Estimated by a model fitted to DFT

## bulk 2H-MoS2, complex of carbon substituting for sulfur and a beryllium interstitial
surrogate HSE06 results
binding energy of the pair in charge state 0: 3.2 eV

## bixbyite In2O3, P at a site normally held by In in the first coordination shell of Re at a site normally held by In
estimated HSE06 results
remark: shallow levels aren't counted
thermodynamic charge transition level (+5/+4) from the valence band: 1.42 eV